{"formula": "MgGe3Pd2F18", "sg": "C2/c", "case": "(20-1) surface", "xc": "ML-DFT (r2SCAN)", "IP [eV]": 8.54}
{"formula": "RhAg47S24", "sg": "Amm2, orthorhombic", "case": "(011)-oriented surface", "xc": "ML-r2SCAN+rVV10", "IP [eV]": 5.38}
{"formula": "Ta3HfO6", "sg": "R-3, rhombohedral", "case": "(01-12)-oriented surface", "xc": "ML-DFT (r2SCAN)", "IP [eV]": 3.91}
{"formula": "Ag2Ni5V3Li10Sb9", "sg": "Pna21, orthorhombic", "case": "(010)-oriented surface", "xc": "ML-DFT (r2SCAN)", "IP [eV]": 3.59}
{"formula": "LuLi5O4", "sg": "Pmmn, orthorhombic", "case": "(011)-oriented surface", "xc": "ML-DFT (r2SCAN)", "IP [eV]": 4.33}
{"formula": "SnZnCaS4", "sg": "Fdd2, orthorhombic", "case": "(011)-oriented surface", "xc": "ML-DFT (r2SCAN)", "IP [eV]": 6.17}
{"formula": "GeSn2O5", "sg": "Pmmn, orthorhombic", "case": "(001)-oriented surface", "xc": "ML-DFT (r2SCAN)", "IP [eV]": 5.66}
{"formula": "NaPrO2", "sg": "I41/amd", "case": "(110) surface", "xc": "ML-r2SCAN+rVV10", "remark": "4f levels left out", "IP [eV]": 4.19}
{"formula": "RhAlO3", "sg": "Cmcm, orthorhombic", "case": "(130)-oriented surface", "xc": "ML-DFT (r2SCAN)", "IP [eV]": 4.70}
{"formula": "Zn2TaPN4", "sg": "I-42m, tetragonal", "case": "(102)-oriented surface", "xc": "ML-DFT (r2SCAN)", "IP [eV]": 4.73}
{"formula": "SiAs2Te4", "sg": "P42/m, tetragonal", "case": "(100)-oriented surface", "xc": "ML-r2SCAN+rVV10", "IP [eV]": 4.99}
{"formula": "IrK3O4", "sg": "I4/mmm, tetragonal", "case": "(001)-oriented surface", "xc": "ML-r2SCAN+U", "IP [eV]": 2.45}
{"formula": "ZnSi(ScO3)2", "sg": "R-3", "case": "(10-14) surface", "xc": "ML-DFT (r2SCAN)", "IP [eV]": 6.78}
{"formula": "LiSiTe2", "sg": "P-1", "case": "(201) surface", "xc": "ML-DFT (r2SCAN)", "IP [eV]": 5.01}
{"formula": "Sr2SnO4 (distrontium stannate)", "sg": "I4/mmm, tetragonal", "case": "(001)-oriented surface", "xc": "ML-r2SCAN+rVV10", "IP [eV]": 4.47}
{"formula": "ErNbO4 (erbium orthoniobate)", "sg": "P-1, triclinic", "case": "(100)-oriented surface", "xc": "ML-DFT (r2SCAN)", "remark": "4f levels left out", "IP [eV]": 7.16}